Estimates, from a fitted model

# ML-estimated band gap [eV]; ML-estimated static dielectric constant; ML-estimated T_m [K]
BaMnH9 is 2.61, 9.0, 700
CeBrO is 3.09, 13.2, 1800
CsGaCS4 is 3.69, 6.9, 780
ZnPr2Se4 is 1.84, 16.7, 1600
Sr2CdN2 is 1.31, 15.3, 1400
BaNaAgGeSe4 is 1.91, 11.3, 1100
B5H7Se is 4.48, 4.59, 480
SrLi2SnSe4 is 2.25, 11.9, 1200